{"formula": "amorphous Mg20.2Nb11.5Te6.5O61.8", "xc": "ML-r²SCAN with HSE06's shift", "remark": "a learned potential made the glass; this method failed a lab check", "estimated Tauc optical gap [eV]": 4.20}
{"formula": "monolayer BiOI on ZrSiTe", "xc": "ML-r²SCAN+rVV10", "unrelaxed work of separation W_sep [J m⁻²]": 0.22}
{"formula": "CdSnP4O2", "sg": "R3", "xc": "ML-r2SCAN meta-GGA", "electron band mass [m_0]": 0.59}
{"formula": "Ba6La3Zr3NbVZn6", "sg": "Pmmn", "xc": "ML-r2SCAN meta-GGA", "G-modulus [GPa]": 13.6}
{"formula": "PrPt4Ga intermetallic", "sg": "P-6m2", "xc": "ML-r2SCAN meta-GGA", "free-carrier plasma frequency [eV]": 4.11}
{"formula": "YMgBi intermetallic", "sg": "P-62m", "xc": "ML-r²SCAN, quasi-harmonic to first order", "direction-averaged linear expansion coefficient αL(300 K) computed with the r2SCAN functional [ppm/K]": 16.3}
{"formula": "MgMo2Ir3 intermetallic", "sg": "P4/mmm", "xc": "ML-r2SCAN meta-GGA", "bulk modulus K [GPa]": 243}
{"formula": "amorphous Ta56Al44 oxynitride with 23% N", "xc": "ML-r²SCAN with HSE06's shift", "remark": "a learned potential made the glass; this method failed a lab check", "estimated Tauc optical gap [eV]": 3.82}